Neural-network predictions for real and hypothetical materials:

| crystal | symmetry | theory | remark | result |
|---|---|---|---|---|
| hexagonal TiH2Cl3 | #194 | ML-r²SCAN+U+rVV10 | - | electron effective mass 12 electron masses |
| SrZrN2 (10-14) on top of nickel oxide (100) | - | ML-r²SCAN+rVV10 | this method failed a lab check | work of separation 1.5 J/m² |
| monoclinic Cs2PuMnCr2Cl4O10 | #4 | ML-r²SCAN+rVV10 | without LO-TO splitting | highest zone-center phonon 983 cm⁻¹ |
| bismuth (01-12)/ML platinum disulfide junction | - | ML-r²SCAN+rVV10 with HSE06 band edges | this method failed a lab check | electron barrier 0.6 eV |
| non-crystalline La0.51Ta0.27Si0.16Mg0.06O1.82 | - | an ML model of a learned potential | - | density 6.1 g/cm³ |
| monoclinic Ga2LaRuO6 | #12 | ML-HSE06 | - | electronic permittivity 4.5 |
| diplatinum silicide (112) on top of calcium hexafluoroplatinate (01-12) | - | ML-r²SCAN+rVV10 | this method failed a lab check | work of separation 0.7 J/m² |
| IrGa on H-terminated diamond(111) | - | ML-r²SCAN with HSE06 band edges | this method failed a lab check | electron barrier 4.8 eV |